A fitted model's guesses for real and hypothetical materials.

a-ZrO2 covered by Zr3Nb / ML-r2SCAN (remark: a learned potential made the glass) / work per unit area to separate the interface without relaxation 4.14 J m-2